Estimated by a model fitted to DFT

Crystal	Case	Theory	Remark	E(+1/0) − E_VBM [eV]
alpha-GaN	interstitial Ga next to interstitial Ga	estimated HSE06	shallow levels aren't counted	2.83